Crystal  Symmetry  Case  Method  Ionization potential [eV]
monoclinic MoGd2S6  #15  (42-1) slab  ML-r²SCAN+U  5.84
monoclinic Ba2SiTe2S2  #11  (001) slab  ML-r²SCAN+rVV10  3.91
rhombohedral SnCaF6  #148  (10-11) slab  ML-r2SCAN  9.41
trigonal PdBa2Br2  #164  (0001) slab  ML-r²SCAN+rVV10  5.55